Machine-learning estimates, not calculations

P4/mmm FePt(101) on I41/amd TbVO4(100); ML-estimated r2SCAN+rVV10 (remark: this method failed a lab check: work of separation); work of separation 1.14 J/m²
LaSb (100)/SrAgP (0001); ML-estimated r2SCAN+rVV10 (remark: this method failed a lab check: work of separation); work of separation 0.92 J/m²
Cu3Au (100)/CaMg2Bi2 (10-11); ML-estimated r2SCAN+rVV10 (remark: this method failed a lab check: work of separation); work of separation 1.45 J/m²
MoSi2 (110)/MoP2 (111); ML-estimated r2SCAN+rVV10; work of separation 2.93 J/m²